Approximate values from a learned model for possibly hypothetical materials (not simulated directly).

| crystal | space group | case | theory | remark | result |
|---|---|---|---|---|---|
| film of NdNbO4(110) on Si(100) | - | - | ML-r2SCAN+rVV10 with HSE06 band edges | 4f levels left out | hole barrier from the film into the substrate -3.32 eV |
| IrSn in contact with Si(110) | - | - | ML-r2SCAN with HSE06 band edges | this method failed a lab check | ΦBn 0.64 eV |
| amorphous Si9In8S83 | - | - | ML-r2SCAN with HSE06's shift | a learned potential made the glass; this method failed a lab check | predicted Tauc gap energy ET 2.21 eV |
| Si11As4 | F-43m | - | ML-DFT (r2SCAN) | - | ε(0) 12.3 |
| a-Hf24.9Al5.8Mg5.4O63.9 | - | - | ML-DFT (r2SCAN) | a learned potential made the glass | static relative permittivity 16.7 |
| aluminum in palladium at 400 K | - | - | ML-DFT (r2SCAN) | - | grain-boundary segregation free energy ΔG_seg -0.18 eV |
| RhSc2 (131) surface | P-1 | - | ML-BEEF-vdW, on RPBE's structures | - | BEEF-vdW-computed energy of adsorption for OOH 1.13 eV |
| Ca3Rh2Au | P6mm | - | ML-DFT (r2SCAN) | - | formation energy from the elements -0.48 eV atom⁻¹ |
| amorphous gallium-germanium-arsenic-selenium (12 at.% Ga, 34 at.% Ge, 18 at.% As and 36 at.% Se) | - | - | ML-DFT (r2SCAN) | a learned potential made the glass | static relative permittivity 18.4 |
| In0.25Ga0.75As0.25Sb0.75/InSb0.0625As0.9375 heterostructure, strained to Al0.25Ga0.75Sb (110) | - | - | ML-HSE06+SOC | this method failed a lab check | electron barrier from the first layer into the second layer -0.54 eV |
| P42/nmc HfO2(101) on P42/mnm SnO2(100) | - | - | ML-r2SCAN+rVV10 with HSE06 band edges | - | hole barrier from the film into the substrate 0.15 eV |
| ZnSe2(100) covered by CaS(100) | - | - | ML-r2SCAN+rVV10 | this method failed a lab check | work per unit area to separate the interface into two free surfaces 0.42 J m⁻² |
| Ra5Nb3O12F (0001) surface | P63/m | - | an ML model of the study of adsorption in HSE06 (starting from r2SCAN's structures) | - | O adsorption energy (HSE06) 3.37 eV |
| film of NdScO3(100) on Te2O5(001), lattice match 3 | - | - | ML-r2SCAN+rVV10 with HSE06 band edges | 4f levels left out | hole barrier from the film into the substrate 0.24 eV |
| BaSn2VF8 | P-1 | - | ML-r2SCAN+U | - | shear modulus 17.1 GPa |
| ML Bi2Se3/TaC(100) interface | - | - | ML-r2SCAN+rVV10 | - | rigid work of separation 0.73 J m⁻² |
| Sr4Ga2N | I41/amd | neutral Sr monovacancy (V_Sr), strontium chemical potential at its upper limit | ML-DFT (r2SCAN) | - | formation enthalpy 1.69 eV |
| CsYMnS3 | Cmcm | - | ML-r2SCAN+rVV10 | - | shear modulus 19.8 GPa |
| MoAuIr6 | P-6m2 | - | ML-DFT (r2SCAN) | - | formation energy from the elements -0.08 eV atom⁻¹ |
| Ba9NbTlIr3O19 | R-3m | Pb incorporated on the Tl sublattice (Pb_Tl) | ML-hybrid DFT (HSE06) | further charges may be stable | ε(+/0) − Ev 0.92 eV |
| a-Zr16.2Hf13.4Ba5.6O64.8 | - | - | ML-r2SCAN+rVV10 | a learned potential made the glass | density ρ 6.79 g/cm^3 |
| β-In0.25Al0.75GaO3/β-Ga0.75Al1.25O3 heterostructure, strained to β-Al0.25Ga1.75O3 (010) | - | - | an ML model of a dielectric-dependent hybrid+SOC | this method failed a lab check | hole barrier from the first layer into the second layer 0.09 eV |
| a-Zr21.1La14.7O64.2 | - | - | ML-DFT (r2SCAN) | a learned potential made the glass | static relative permittivity 24.6 |
| LuGaHfO5 | C2/c | - | ML-DFT (r2SCAN) | - | me* 0.43 m0 |
| Ti(10-10) covered by GaSb(110) | - | - | ML-r2SCAN+rVV10 | this method failed a lab check | work per unit area to separate the interface into two free surfaces 2.69 J m⁻² |
| Fm-3m Au(111) on F-43m ZnTe(100), fit 3 | - | - | ML-r2SCAN+rVV10 | this method failed a lab check | work per unit area to separate the interface into two free surfaces 1.04 J m⁻² |
| NaInSn2P4 | I-4 | - | ML-r2SCAN+rVV10 | - | hole effective mass mp* 0.53 m0 |
| β-Al0.25In0.25Ga1.5O3/β-Ga0.75Al1.25O3 heterostructure, strained to β-Al0.5Ga1.5O3 (001) | - | - | an ML model of a dielectric-dependent hybrid+SOC | this method failed a lab check | hole barrier from the first layer into the second layer 0.25 eV |
| CaHCl(001) covered by ZrC(100) | - | - | ML-r2SCAN+rVV10 | this method failed a lab check | work per unit area to separate the interface into two free surfaces 0.35 J m⁻² |
| ML GeS/Rh(111) interface | - | - | ML-r2SCAN+rVV10 | - | rigid work of separation 2.50 J m⁻² |
| Sc2S | C2/m | Sc and S on each other's sites, charge: 0 | ML-DFT (r2SCAN) | - | formation energy of a pair of neighbouring anti-site defects 4.69 eV |
| AlSF | R-3m | evaluated at temperature T = 300 K | ML-DFT (r2SCAN) | - | lattice contribution to thermal conductivity in the isotopically pure limit 10.1 W/m-K |